A fitted model's guesses for real and hypothetical materials:

[ML-r2SCAN] Co5SeS4 [I-4], temperature: 300: isotopically pure average lattice thermal conductivity at 300 K (r2SCAN, BTE) = 23.4 W/(m K)
[ML-r2SCAN] Sc2Si3MoAu3S3N7 [C2/m]: estimated bandgap = 0.28 eV